Y2Hf2O5Se2 (I4/mmm), Nb on Hf's site; ML-DD-RSH-CAM (remark: further charges may be stable); donor level (0/+1) above E_v: 1.5 eV
rhombohedral CdZn4Se5 (R3m, rhombohedral), chromium incorporated on the cadmium sublattice (Cr_Cd); ML-HSE06 (remark: further charges may be stable); donor level (0/+1) above E_v: 0.4 eV
monoclinic InAl3N4 (Cm, monoclinic), carbon incorporated on the nitrogen sublattice (C_N); ML-r²SCAN with HSE06 band edges (remark: further charges may be stable); donor level (0/+1) above E_v: 0.5 eV
SrGa2O4 (P21/c), La on Sr's site; ML-HSE06 (remark: further charges may be stable); donor level (0/+1) above E_v: 4.8 eV